Surrogate-model predictions

corundum (Al2O3), vacancy left by a missing O atom and one Sc atom in place of a host Al atom on neighbouring sites by ML-estimated HSE06 => binding energy (Fermi level at the valence band's top) 0.13 eV
GeO2, C_O–V_O pair in charge state +2, rutile by surrogate r2SCAN => activation energy for migration 2.58 eV
β-Si3N4 (P63/m), nearest-neighbour pair of substitutional S on the N site and substitutional Ti on the Si site by ML-HSE06 (remark: shallow levels aren't counted) => thermodynamic charge transition level (0/-1) from the valence band 4.41 eV
HfO2, Sc_int^+1, polar orthorhombic by ML-predicted HSE06 => rate-limiting migration barrier 2.34 eV
3C-SiC, first-neighbour pair formed by the B_Si substitutional defect and the Te_C substitutional defect by ML-estimated HSE06 => binding energy (positive if they attract) (B_Si(-1) + Te_C(+2) → B_Si–Te_C(+1)) 2.35 eV
monoclinic Ga2O3, extra, interstitial N atom beside an In_Ga substitution by surrogate HSE06 (remark: shallow levels aren't counted) => 0/-1 charge-state transition energy above the VBM 2.76 eV
cubic Y2O3, 1NN complex of Zn occupying one Y site with one Se atom in place of a host O atom by estimated HSE06 (remark: shallow levels aren't counted) => ε(+1/-1) − E_V 1.86 eV
diamond cubic Si, extra Fe atom between lattice sites next to Ag substituting for Si by ML-estimated HSE06 => complex binding energy with E_F at mid-gap 0.91 eV
wurtzite ZnO, complex of C on the O site and Mn in place of one Zn atom by surrogate HSE06 (remark: shallow levels aren't counted) => thermodynamic charge transition level (+3/+2) from the valence band 0.28 eV
bromellite (BeO), Na substituting for Be in the first coordination shell of the Be vacancy by surrogate HSE06 => defect-pair binding energy for Na_Be(-1) + v_Be(+1) → Na_Be–v_Be(0) 2.2 eV
fluorite CeO2, Fe on Ce's site next to Sc on Ce's site by ML-estimated HSE06 (remark: shallow levels aren't counted) => -1/-2 transition level relative to the CBM (downward) 1.71 eV
hexagonal GaN, fluorine interstitial paired with an extra, interstitial iron atom by estimated HSE06 (remark: shallow levels aren't counted) => ε(+1/0) above the valence band maximum 1.49 eV
h-BN (P63/mmc), Ga_B-In_B complex by ML-estimated HSE06 => energy lowering upon pairing, Ga_B(0) + In_B(0) → Ga_B–In_B(0) -0.12 eV
Hf0.5Zr0.5O2 in hafnia's polar orthorhombic form, with Hf and Zr in alternate (001) planes, Be_Zr-Fe_i pair by ML-HSE06 => reaction energy gain for Be_Zr(-1) + Fe_i(+3) → Be_Zr–Fe_i(+2) 2.89 eV
cubic Sc2O3 (Ia-3), extra, interstitial N atom beside I on the O site by ML-HSE06 (remark: shallow levels aren't counted) => CBM-referenced depth of ε(0/-1) 1.8 eV
wurtzite AlN (P63mc), Fe at a site normally held by Al in the first coordination shell of Ga occupying one Al site by estimated HSE06 => binding energy of the complex formed via Fe_Al(-1) + Ga_Al(0) → Fe_Al–Ga_Al(-1) -0.01 eV
ZrSiO4 (I41/amd), Hf_Si-Sn_Zr complex by estimated HSE06 (remark: shallow levels aren't counted) => 0/-2 thermodynamic level below the CBM 1.49 eV
rutile (TiO2), La on Ti's site next to Sn on Ti's site by ML-HSE06 => complex binding energy, La_Ti(+1) + Sn_Ti(0) → La_Ti–Sn_Ti(+1) 0 eV
zinc-blende GaP (F-43m), N on P's site next to interstitial vanadium (V, which isn't a vacancy) by ML-HSE06 => binding energy for p-type limit, EF = Ev (positive = bound) 0.25 eV
MgO, Sb interstitial, q = +3, rock-salt by estimated r2SCAN => long-range migration barrier 2.13 eV
CaF2 (Fm-3m), interstitial Cl directly beside Re at a site normally held by Ca by ML-predicted HSE06 => equilibrium binding energy at mid-gap 1.55 eV
ZnTe (F-43m), S on interstitial sites [+1], zinc-blende by estimated r2SCAN => migration barrier 0.57 eV
zinc-blende GaAs (F-43m), nearest-neighbour configuration of one P atom in place of a host Ga atom and one Y atom in place of a host Ga atom by ML-estimated HSE06 => binding energy of the neutral pair 0.31 eV
quartz (SiO2) (P3221), Ga occupying one O site in the first coordination shell of B substituting for Si by ML-estimated HSE06 (remark: shallow levels aren't counted) => transition level for +2/+1 relative to the VBM 2.14 eV
bixbyite In2O3 (Ia-3), C on O's site next to Sr on In's site by ML-HSE06 => binding energy with pair and constituents neutral 3.08 eV
InP (F-43m), Ni on the In site paired with a In vacancy [-2], zinc-blende by ML-r2SCAN => migration energy 2 eV
zinc-blende CdTe, substitutional S on the Te site as a nearest neighbour of the Ta_Cd substitutional defect by ML-HSE06 => charge-conserving binding energy for S_Te(0) + Ta_Cd(+1) → S_Te–Ta_Cd(+1) 0.1 eV
zinc-blende GaSb, +1 state of P substituting Ga and migrating via a Ga vacancy by estimated r2SCAN => migration barrier 1.92 eV
crystalline InGaZnO4, with Ga and Zn ordered in rows, complex of a N_O substitution and Sr substituting for Ga by surrogate HSE06 (remark: shallow levels aren't counted) => (+3/+1) level measured from the valence band maximum 1.54 eV
LaAlO3, 0 state of Ni_int, rhombohedral by surrogate HSE06 => migration barrier 0.99 eV
Si2N2O (Cmc21), arsenic migration by the vacancy mechanism, orthorhombic, on N's site, paired with a vacancy of N, charge -1 by ML-estimated HSE06 => diffusion barrier 4.68 eV